Surrogate-model predictions

estimated r2SCAN+rVV10 predicts that the NbN(10-10) (P-6m2)/RuS₂(100) (Pa-3) interface (remark: this method failed a lab check: work of separation) has a work of separation of 0.64 J/m².

estimated r2SCAN+rVV10 gives Bi(0001) on BN(110) (zinc blende structure) (remark: this method failed its lab check) a work of separation of 0.45 J/m².

estimated r2SCAN+rVV10 predicts that the La(0001) (P6₃/mmc)/TaRu(101) (P4/mmm) interface has a work of separation of 2.97 J/m².

estimated r2SCAN+rVV10 gives the UO₃(100) (Pm-3m)/NbFeSb(110) (F-43m) interface a work of separation of 1.91 J/m².